crystal & method & remark & Schottky barrier height for electrons [eV] \\
\hline
tetragonal Ba$_{2}$Nb$_{5}$O$_{9}$(001)/trigonal CaZn$_{2}$P$_{2}$(0001) interface, fit 3 & ML-r2SCAN+rVV10 with HSE06 band edges & this method failed a lab check & 0.59 \\
cubic ZrRh$_{3}$(110)/rhombohedral KPrTe$_{2}$(0001) interface & ML-r2SCAN+rVV10 with HSE06 band edges & this method failed a lab check; 4f levels left out & 0.74 \\
orthorhombic CaTi$_{2}$O$_{4}$(001)/InSe(0001) (P6$_{3}$/mmc) interface & ML-r2SCAN+rVV10 with HSE06 band edges & this method failed a lab check & 0.07 \\
Pm-3m HoRh(111) on P21/c ZrO2(110) & ML-r2SCAN+rVV10 with HSE06 band edges & this method failed a lab check; 4f levels left out & 1.04 \\
tetragonal MnPt(110)/cubic SrN$_{2}$O$_{6}$(110) interface, fit 2 & ML-r2SCAN+rVV10 with HSE06 band edges & this method failed a lab check & 1.20 \\
orthorhombic Ga(001)/InSe(0001) (P$\bar{6}$m2) interface & ML-r2SCAN+rVV10 with HSE06 band edges & this method failed a lab check & -0.23 \\
Pm-3m NdHg(110) on Fm-3m NaCl(100), fit 2 & ML-r2SCAN+rVV10 with HSE06 band edges & this method failed a lab check; 4f levels left out & 1.38 \\
cubic NiMnSb(110)/rhombohedral CdCl$_{2}$(0001) interface & ML-r2SCAN+rVV10 with HSE06 band edges & this method failed a lab check & 0.45 \\